Estimates for ideal, clean interfaces

nickel subsulfide (01-12) on zinc cyanamide (110) by ML-predicted r²SCAN+rVV10 (remark: this method failed a lab check: work of separation) → work of separation 1.2 J/m²
chromium monoboride (021) on HfIr3(110) by ML-predicted r²SCAN+rVV10 → work of separation 6.9 J/m²
molybdenum mononitride (11-20) on B13C2(0001) by ML-predicted r²SCAN+rVV10 → work of separation 4.37 J/m²
Pm-3m BaNbO3(100) on P63/mmc Cr2AlC(10-10) by ML-predicted r²SCAN+rVV10 → work of separation 1.83 J/m²
niobium-tin(100) on pentatitanium trisilicide (10-10) by ML-predicted r²SCAN+rVV10 → work of separation 3.87 J/m²
NbIr(101) on Ta4N5(001) by ML-predicted r²SCAN+rVV10 → work of separation 3.24 J/m²
molybdenum disilicide (001) on calcium iodide (0001) by ML-predicted r²SCAN+rVV10 (remark: this method failed a lab check: work of separation) → work of separation 0.34 J/m²
lutetium(0001) on barium carbonate (001) by ML-predicted r²SCAN+rVV10 (remark: this method failed a lab check: work of separation) → work of separation 1.01 J/m²
ZrPtGe(001) on NaErS2(10-14) by ML-predicted r²SCAN+rVV10 (remark: this method failed a lab check: work of separation) → work of separation 1.14 J/m²
P63/mmc Ta2GaC(0001) on Pm-3n Nb3Sn(110) by ML-predicted r²SCAN+rVV10 → work of separation 4.6 J/m²
palladium(111)/tantalum monoboride (101) (CrB type) by ML-predicted r²SCAN+rVV10 (remark: this method has passed no lab check, and failed one on pairs that react) → work of separation 4.61 J/m²
ruthenium dioxide (101) on strontium dialuminate (100) by ML-predicted r²SCAN+rVV10 (remark: this method failed a lab check: work of separation) → work of separation 0.94 J/m²